Estimates, from a fitted model

Columns: ML-estimated fundamental gap [electron-volts]; ML-estimated highest Raman-active frequency [cm⁻¹]; ML-estimated atomic volume [Å³]; ML-estimated incompressibility [GPa]
gadolinium magnesium indium oxide GdMg2InO5 | 4.41 669 12.02 140
BaLi2SnS3.4O0.6 | 3.12 536 22.0 42
BeSiSb2 | 1.17 510 24.0 66
Zn4P2Se6O21 | 4.71 1027 13.37 43
strontium chromium phosphide Sr6CrP5 | 0.75 364 27.3 47
Ge0.38Sn0.62Bi2Te4 | 0.19 151 32.1 35
Sr3Y3(Ca3O7)2 | 5.54 596 14.76 110
MgGeAs2 (magnesium germanium diarsenide) | 1.49 313 24.3 63
Pr3WBr3O6 | 3.27 751 16.91 90
Cd(SbO2)2 | 3.04 676 16.43 44
Rb3Sm(VO4)2 | 3.64 921 17.83 46
aluminum bismuth iodide Al2Bi3I8 | 1.37 307 40.3 15
KDyW1.9Mo0.1O8 | 4.14 939 13.26 110
lanthanum aluminum sulfide LaAlS3 | 2.93 449 21.0 80
K2La1.9Pr0.1Sb2S9 | 2.15 375 26.5 28
Cs3Sb2Br8.25I0.75 | 2.39 208 38.8 14
Na2BiO3 | 1.88 515 13.81 62
Ge4O3Cl2HgBr2 | 3.02 728 23.4 19
Al0.21Sn0.79O2 | 4.17 820 11.14 220
Ag1.9Li0.1ZnGeS4 | 2.53 417 21.4 61
silver indium sulfide AgIn3S5 | 1.76 346 22.6 64
Rb3Hg7Cl2O6 | 2.25 568 22.4 39
tantalum cadmium tungsten oxide Ta4Cd6WO19 | 3.64 910 12.51 150
Ba8Al8B12Ga2O41 | 4.86 1341 13.03 73
Ca3.15La0.85Bi3 | 0.17 194 32.3 41
Na2CdSiS4 | 3.31 545 23.1 36
samarium indium copper telluride Sm2InCuTe5 | 0.86 181 29.3 45
aluminum indium nitride Al0.9In0.1N [P6_3mc] | 4.95 801 10.91 190
cesium niobium lead oxide CsNbPbO4 | 3.75 835 19.88 30
Cu3VSe2O0.02Te1.98 | 0.80 358 23.2 37
Ca3P6N2B6O6 | 2.62 1492 13.96 60
rubidium tin mercury selenide Rb2SnHgSe4 | 2.07 239 30.5 19